Output of a DFT surrogate for real and hypothetical materials (not first-principles results)

We ran ML-r2SCAN+rVV10 on SrSiTeO$_{6}$ in No. 149 and found that its n-type DOS effective mass is 0.59 mₑ.
When TlGdMgF6 in P21/m is calculated with ML-r2SCAN, the n-type DOS effective mass is 5.5 mₑ.
We ran ML-r2SCAN+rVV10 on the cesium copper oxide Cs$_{3}$CuO in No. 194 and found that its n-type DOS effective mass is 0.77 mₑ.
We ran ML-r2SCAN+U on Ni$_{2}$Fe$_{3}$Ti(SbO$_{4}$)$_{6}$ in No. 1 and found that its n-type DOS effective mass is 5.1 mₑ.
When NpH$_{2}$Br$_{5}$ in No. 15 is calculated with ML-r2SCAN+rVV10, the n-type DOS effective mass is 19.6 mₑ.
We ran ML-r2SCAN on ordered Sr$_{0.8}$Ca$_{0.2}$ZrO$_{3}$ in No. 123 and found that its n-type DOS effective mass is 1.22 mₑ.
We ran ML-r2SCAN+rVV10 on C$_{12}$H$_{18}$Cl$_{4}$N$_{4}$Cd in No. 2 and found that its n-type DOS effective mass is 7.8 mₑ.
When K4PoO4 in P-1 is calculated with ML-r2SCAN+rVV10, the n-type DOS effective mass is 5.7 mₑ.
When the cesium chromium hydride Cs$_{3}$CrH$_{6}$ in No. 225 is calculated with ML-r2SCAN, the n-type DOS effective mass is 1.64 mₑ.
We ran ML-r2SCAN+rVV10 on GaBiP$_{2}$S$_{8}$ in No. 16 and found that its n-type DOS effective mass is 3.8 mₑ.
When Na$_{2}$LiTaNb$_{2}$O$_{6}$ in No. 156 is calculated with ML-r2SCAN, the n-type DOS effective mass is 4.4 mₑ.
When the francium potassium mercury iodide FrK$_{15}$Hg$_{7}$I$_{30}$ in No. 2 is calculated with ML-r2SCAN+rVV10, the n-type DOS effective mass is 0.59 mₑ.